Approximate values from a learned model for real and hypothetical materials.

MgS2Sn (space group Pnma, no. 62) by ML-r2SCAN+rVV10 → conduction-band effective mass along c 0.8 m₀
GeLiS3Sc2SrTe3 (space group P-1, no. 2) by ML-DFT (r2SCAN) → Debye temperature from the mean lattice vibrational frequency 321 K